This document contains no calculations or measurements, only machine-learned estimates of what each named method would give. Some random noise has been added.

In this work, the best-site segregation energy for the YRh₅/Si (110) heterointerface hosting a substitutional antimony atom (remark: an idealized interface) at the ML-predicted r2SCAN meta-GGA level is -1.28 eV.
Estimated interface segregation energy for the Be_Si substitutional defect at the interface of Ga on Si (111) (remark: an idealized interface) (ML-predicted r2SCAN meta-GGA): -0.3 eV.
ML-predicted HSE06 hybrid DFT puts the pairing energy (neutral pair from neutral constituents, positive = bound) for substitutional barium on the silicon site adjacent to a vanadium interstitial in HfSiO$_{4}$ (I4$_{1}$/amd) at 7.6 eV.
Within the ML-predicted HSE06 hybrid DFT approximation, the pair binding energy (isolated defects minus complex) for neutral defects for H in an interstitial position complexed with Ru in an interstitial position (H_i–Ru_i) in 4H-SiC takes the value about 1.8 eV.
Note that the ML-predicted r2SCAN meta-GGA relaxed interfacial work of separation for the Co (0001)/WO₃ (001) junction incorporating oxygen at a dose of 2.8e14 cm^-2 (remark: not checked against measurements) is 1.0 J/m^2.
